None of the values below was calculated or measured; each is a machine-learned estimate of what the named method would yield. Some random noise has been added.

Property: relaxed film-substrate work of separation; system: Nb(110) on Ta-ended tungsten carbide-type TaN(0001) with an amount of C equivalent to 0.38 ML where the two meet (remark: not checked against measurements); ML-r2SCAN value: about 6.10 J/m².
What does ML-r2SCAN+rVV10 give for the relaxed separation work of the interface between Pb(111) and YF3(111) (β-YF3 structure) containing 1.2e15 atoms/cm² of Cl (remark: this method failed a lab check: a work of adhesion's change between two substrates)? 0.5 J/m².
At the ML-r2SCAN+rVV10 level, the work of separation (relaxed separated slabs minus the joined interface, per unit area, with the impurity on its preferred side) for CoAl(110) on TaN(11-20) (ε-TaN structure) with 5.1 atoms of N per square nanometre where the two meet (remark: this method has passed no lab check, and failed one on pairs that react) is 1.5 J/m².
For the work of separation after relaxation for Pt(001) on monoclinic tungsten trioxide-type WO3(010) with B impurities at 1.1e15 cm⁻² trapped beneath the film (remark: not checked against measurements), the ML-r2SCAN value is about 0.87 J/m2.
Note on baddeleyite-type HfO2(001) covered first with Cl impurities at 2.5e14 cm⁻² and then with Ru(0001) (remark: this method failed a lab check: a work of adhesion's change between two substrates): relaxed interfacial work of separation with ML-r2SCAN+rVV10 is about 0.4 J/m2.
[ML-r2SCAN] The impurity-modified work of separation for a film of Ta(110) on wurtzite-type AlN(11-20) with an amount of S equivalent to 0.55 ML at the interface (remark: not checked against measurements) is 0.2 J/m².
In this work, the relaxed work of adhesion for Ta(110) bonded to ZrN(001) (rock salt structure) with 13.4 atoms/nm² of Al in between (remark: this method has passed no lab check, and failed one on pairs that react) at the ML-r2SCAN+rVV10 level is 2.3 J/m2.
The ML-r2SCAN value of the relaxed separation work for the Bi(0001)-on-B-ended HfB2(0001) (aluminium diboride structure) interface carrying 1.1e15 atoms/cm² of H (remark: not checked against measurements) is 0.09 J/m2.
ML-r2SCAN relaxed work of separation (cost per unit area of detaching the film, with the impurity on the more favourable face) for Rh(001) deposited over Ti impurities at 1.3e15 cm⁻² on ZrSiO4(101) (zircon structure) (remark: not checked against measurements): 1.84 J/m2.
The short answer is that the ML-r2SCAN+rVV10 relaxed work of separation (cost per unit area of detaching the film, with the impurity on the more favourable face) for TiN(001) on MoB(112) (α-MoB structure) with 13.0 Mg atoms per square nanometre trapped beneath the film (remark: this method has passed no lab check, and failed one on pairs that react) is 1.5 J/m2.
In the ML-r2SCAN description of a film of Al(111) on TaSi2(11-21) (C40 structure) with an amount of O equivalent to 0.67 ML at the interface (remark: not checked against measurements), the work of adhesion (energy per area to part the interface into relaxed surfaces, leaving the impurity where the energy is lower) is 1.2 J/m².
